Ac2GeCl2 (P-3m1) was studied in ML-r²SCAN with spin–orbit coupling, where its spin-splitting coefficient α for conduction electrons equals 0.0000 eV Å.
Within ML-r²SCAN with spin–orbit coupling, RbSeO2Cl (P21/m) is found to have a spin-splitting coefficient α for conduction electrons of 0.0000 eV Å.
Within ML-r²SCAN with spin–orbit coupling, Sm6Bi8Se9O48 (Pnma) is found to have a spin-splitting coefficient α for conduction electrons of 0.0000 eV Å.
Cu2ZrO5 (Cm) was studied in ML-r²SCAN with spin–orbit coupling, where its spin-splitting coefficient α for conduction electrons equals 0.1061 eV Å.
BaLaSbTe (R3m) was studied in ML-r²SCAN with spin–orbit coupling, where its spin-splitting coefficient α for conduction electrons equals 0.1833 eV Å.
Within ML-r²SCAN with spin–orbit coupling, NaBF4 (Cmcm) is found to have a spin-splitting coefficient α for conduction electrons of 0.0000 eV Å.
Within ML-r²SCAN with spin–orbit coupling, Li3BRh2O6 (C2/m) is found to have a spin-splitting coefficient α for conduction electrons of 0.0000 eV Å.
Within ML-r²SCAN with spin–orbit coupling, LiReO4 (P-1) is found to have a spin-splitting coefficient α for conduction electrons of 0.0000 eV Å.
Np2Hg4BiS2Cl15 (Cm) was studied in ML-r²SCAN with spin–orbit coupling, where its spin-splitting coefficient α for conduction electrons equals 0.1502 eV Å.
Within ML-r²SCAN with spin–orbit coupling, Ca3Mg4CdS8 (P4/nmm) is found to have a spin-splitting coefficient α for conduction electrons of 0.0000 eV Å.
Within ML-r²SCAN with spin–orbit coupling, LiAuSe (Pnma) is found to have a spin-splitting coefficient α for conduction electrons of 0.0000 eV Å.
Within ML-r²SCAN with spin–orbit coupling, Se9H4N2O4Ca (P2_1/c) is found to have a spin-splitting coefficient α for conduction electrons of 0.0000 eV Å.
CeMoO5 (P2_1/c) was studied in ML-r²SCAN with spin–orbit coupling, where its spin-splitting coefficient α for conduction electrons equals 0.0000 eV Å.
ordered Ba0.5Sr1.5PoO5 (Pc) was studied in ML-r²SCAN with spin–orbit coupling, where its spin-splitting coefficient α for conduction electrons equals 0.0734 eV Å.
Within ML-r²SCAN with spin–orbit coupling, Cs4ONI (Cmcm) is found to have a spin-splitting coefficient α for conduction electrons of 0.0000 eV Å.
RaSr3Ti4O12 (P4/mmm) was studied in ML-r²SCAN with spin–orbit coupling, where its spin-splitting coefficient α for conduction electrons equals 0.0000 eV Å.
Within ML-r²SCAN with spin–orbit coupling, BaAl2GaAg3F14 (P-1) is found to have a spin-splitting coefficient α for conduction electrons of 0.0000 eV Å.
Within ML-r²SCAN with spin–orbit coupling, BaYTcN4 (P2_1/m) is found to have a spin-splitting coefficient α for conduction electrons of 0.0000 eV Å.
Within ML-r²SCAN with spin–orbit coupling, BaLa2Te4 (Cmcm) is found to have a spin-splitting coefficient α for conduction electrons of 0.0000 eV Å.
Within ML-r²SCAN with spin–orbit coupling, BeCN2 (R-3m) is found to have a spin-splitting coefficient α for conduction electrons of 0.0000 eV Å.
Cs3La(PO4)2 (P-3m1) was studied in ML-r²SCAN with spin–orbit coupling, where its spin-splitting coefficient α for conduction electrons equals 0.0000 eV Å.
Within ML-r²SCAN with spin–orbit coupling, Rb16YBi7S20 (P-1) is found to have a spin-splitting coefficient α for conduction electrons of 0.0000 eV Å.
NaZrAgTeSe5 (P-1) was studied in ML-r²SCAN with spin–orbit coupling, where its spin-splitting coefficient α for conduction electrons equals 0.0000 eV Å.
K3AgS2 (R-3c) was studied in ML-r²SCAN with spin–orbit coupling, where its spin-splitting coefficient α for conduction electrons equals 0.0000 eV Å.